Surrogate-model predictions

[surrogate r2SCAN+rVV10] Sn(100) on top of IrO2(100) (remark: this method has passed no lab check, and failed one on pairs that react): work of separation = 2.3 J/m²
[surrogate r2SCAN+rVV10] ThIr5(10-10) [P6/mmm]/AlAs(110) [F-43m] junction (remark: this method failed a lab check: work of separation): work of separation = 2.7 J/m²
[surrogate r2SCAN+rVV10] MoP(10-10) [P-6m2]/Mg(0001) [P63/mmc] junction: work of separation = 2.1 J/m²
[surrogate r2SCAN+rVV10] Nb2GaC(0001) [P63/mmc]/SnTe(111) [Fm-3m] junction (remark: this method failed a lab check: work of separation): work of separation = 2.9 J/m²